Output of a DFT surrogate for known or invented materials (not first-principles results).

Within ML-r2SCAN, Au3 La1 Os1 Sb3 (space group #221) is found to have a formation enthalpy of -0.23 eV atom⁻¹.
Hf2 O7 W1 (space group #140) was studied in ML-r²SCAN+rVV10, where its formation enthalpy equals -3.07 eV atom⁻¹.